A fitted model's guesses for real and hypothetical materials:

Ag1 As1 O3 (No. 52) by ML-DFT-r2SCAN → elastic tensor component C44 13.4 GPa